PbRu(PO4)2 in F222
functional: ML-r2SCAN+U
hole effective mass mh*: 4.2 m_0

RuB₂(110) [Pmmn] with an AgAlSe₂(101) [I4̄2d] overlayer, fit 3
functional: ML-r2SCAN+rVV10
remark: this method failed a lab check
work per unit area to separate the interface into two free surfaces: 1.39 J m-2

Al(111) on SiO2(001) (α-cristobalite structure)
functional: ML-r2SCAN+rVV10
remark: this method failed a lab check
reversible work per unit area to separate the interface into two free surfaces: 1.60 J m-2

AlInP₂(100) [P4̄m2] [zincblende (110)] on top of Gd₂O₃(110) [Ia3̄]
functional: ML-r2SCAN+rVV10 with HSE06 band edges
remark: 4f levels left out
valence band offset of the film with respect to the substrate: 2.53 eV